Every entry in this file is a machine-learned estimate of what the listed functional would return, not a calculated or measured result. Some random noise has been added.

With exchange and correlation described by surrogate r2SCAN, the relaxed separation work (lower of the values for leaving the impurity on the film or on the substrate) for the Sn (100)/SiO2 (111) (α-cristobalite structure) stack with 0.75 ML of O between the layers (remark: not checked against measurements) is about 0.7 J/m2.
Surrogate HSE06 predicts the complex binding energy for neutral defects (isolated defects minus complex) for a pair made of Te replacing O and Cl in an interstitial position in MgO to be 1.1 eV.
The surrogate HSE06 prediction for the interstitial trapping energy (energy before capture minus energy after, neutral charge states throughout) of the Ta_i defect added to a vacancy decorated with one In on adjacent substitutional sites in diamond-cubic germanium is 2.60 eV.
The binding energy (positive if they attract) (between neutral defects) that surrogate HSE06 assigns to the complex formed by substitutional Cr and the O interstitial (Cr_Si–O_i) in Si-I is about 0.92 eV.
The value we adopt for the surrogate r2SCAN segregation energy of the B-on-Si substitution at an interface site in the Ta5Si3/Si (111) stack (remark: an idealized interface) is about -1.0 eV.
As for Se on C's site next to interstitial Ti in C (Fd-3m), the binding energy (neutral pair from neutral constituents, isolated defects minus complex) with surrogate HSE06 comes out at 1.50 eV.
What does surrogate HSE06 give for the complex binding energy (neutral defects, isolated defects minus complex) of a carbon–niobium defect pair (C_O–Nb_La) in rhombohedral lanthanum aluminum oxide (R-3c)? 5.8 eV.
